* BaSnO$_{3}$–CaTiO$_{3}$ heterointerface, strained to SrHf$_{0.75}$Ti$_{0.25}$O$_{3}$ (001): an ML model of a dielectric-dependent hybrid + spin-orbit coupling (remark: this method failed a lab check) barrier height for holes going from BaSnO$_{3}$ to CaTiO$_{3}$ -0.78 eV
* β-(In$_{x}$Ga$_{1-x}$)$_{2}$O$_{3}$ (x = 0.125)–β-Al$_{1.25}$In$_{0.5}$Ga$_{0.25}$O$_{3}$ heterointerface, strained to β-Al$_{0.5}$Ga$_{1.5}$O$_{3}$ (001): an ML model of a dielectric-dependent hybrid + spin-orbit coupling (remark: this method failed a lab check) barrier height for holes going from β-In$_{0.25}$Ga$_{1.75}$O$_{3}$ to β-Al$_{1.25}$In$_{0.5}$Ga$_{0.25}$O$_{3}$ 0.10 eV
* β-Al$_{0.25}$In$_{0.25}$Ga$_{1.5}$O$_{3}$–β-Al$_{1.5}$In$_{0.25}$Ga$_{0.25}$O$_{3}$ heterointerface, strained to β-AlGaO$_{3}$ (010): an ML model of a dielectric-dependent hybrid + spin-orbit coupling (remark: this method failed a lab check) barrier height for holes going from β-Al$_{0.25}$In$_{0.25}$Ga$_{1.5}$O$_{3}$ to β-Al$_{1.5}$In$_{0.25}$Ga$_{0.25}$O$_{3}$ 0.25 eV
* PbTiO$_{3}$–Ba$_{0.5}$Ca$_{0.5}$Hf$_{0.5}$Ti$_{0.5}$O$_{3}$ heterointerface, strained to Ba$_{0.5}$Pb$_{0.5}$SnO$_{3}$ (001): an ML model of a dielectric-dependent hybrid + spin-orbit coupling (remark: this method failed a lab check) barrier height for holes going from PbTiO$_{3}$ to Ba$_{0.5}$Ca$_{0.5}$Hf$_{0.5}$Ti$_{0.5}$O$_{3}$ 1.16 eV
* LaGaO$_{3}$–BaTiO$_{3}$ heterointerface, strained to BaSnO$_{3}$ (001): an ML model of a dielectric-dependent hybrid + spin-orbit coupling (remark: this method failed a lab check) barrier height for holes going from LaGaO$_{3}$ to BaTiO$_{3}$ -0.25 eV
* CaSn$_{x}$Ge$_{1-x}$O$_{3}$ (x = 0.5)–CaTiO$_{3}$ heterointerface, strained to BaSnO$_{3}$ (001): an ML model of a dielectric-dependent hybrid + spin-orbit coupling (remark: this method failed a lab check) barrier height for holes going from CaSn$_{0.5}$Ge$_{0.5}$O$_{3}$ to CaTiO$_{3}$ -0.55 eV
* β-Al$_{1.25}$In$_{0.5}$Ga$_{0.25}$O$_{3}$–β-Al$_{1.5}$In$_{0.25}$Ga$_{0.25}$O$_{3}$ heterointerface, strained to β-Al$_{1.25}$Ga$_{0.75}$O$_{3}$ (001): an ML model of a dielectric-dependent hybrid + spin-orbit coupling (remark: this method failed a lab check) barrier height for holes going from β-Al$_{1.25}$In$_{0.5}$Ga$_{0.25}$O$_{3}$ to β-Al$_{1.5}$In$_{0.25}$Ga$_{0.25}$O$_{3}$ 0.25 eV
* β-(Al$_{x}$Ga$_{1-x}$)$_{2}$O$_{3}$ (x = 0.625)–β-Al$_{x}$In$_{1-x}$GaO$_{3}$ (x = 0.5) heterointerface, strained to β-Al$_{0.25}$Ga$_{1.75}$O$_{3}$ (001): an ML model of a dielectric-dependent hybrid + spin-orbit coupling (remark: this method failed a lab check) barrier height for holes going from β-Al$_{1.25}$Ga$_{0.75}$O$_{3}$ to β-Al$_{0.5}$In$_{0.5}$GaO$_{3}$ -0.46 eV
* SrSn$_{x}$Ti$_{1-x}$O$_{3}$ (x = 0.25)–KTa$_{x}$Nb$_{1-x}$O$_{3}$ (x = 0.5) heterointerface, strained to LaAl$_{0.75}$Ga$_{0.25}$O$_{3}$ (001): an ML model of a dielectric-dependent hybrid + spin-orbit coupling (remark: this method failed a lab check) barrier height for holes going from SrSn$_{0.25}$Ti$_{0.75}$O$_{3}$ to KTa$_{0.5}$Nb$_{0.5}$O$_{3}$ 0.09 eV
* K$_{0.5}$Ag$_{0.5}$Nb$_{0.75}$Sb$_{0.25}$O$_{3}$–LaSc$_{x}$Lu$_{1-x}$O$_{3}$ (x = 0.5) heterointerface, strained to PrScO$_{3}$ (001): an ML model of a dielectric-dependent hybrid + spin-orbit coupling (remark: this method failed a lab check) barrier height for holes going from K$_{0.5}$Ag$_{0.5}$Nb$_{0.75}$Sb$_{0.25}$O$_{3}$ to LaSc$_{0.5}$Lu$_{0.5}$O$_{3}$ -0.21 eV
* Sr$_{x}$Pb$_{1-x}$TiO$_{3}$ (x = 0.5)–AgSbO$_{3}$ heterointerface, strained to SrSnO$_{3}$ (001): an ML model of a dielectric-dependent hybrid + spin-orbit coupling (remark: this method failed a lab check) barrier height for holes going from Sr$_{0.5}$Pb$_{0.5}$TiO$_{3}$ to AgSbO$_{3}$ 0.34 eV
* LaLuO$_{3}$–KNbO$_{3}$ heterointerface, strained to GdScO$_{3}$ (001): an ML model of a dielectric-dependent hybrid + spin-orbit coupling (remark: this method failed a lab check) barrier height for holes going from LaLuO$_{3}$ to KNbO$_{3}$ 0.41 eV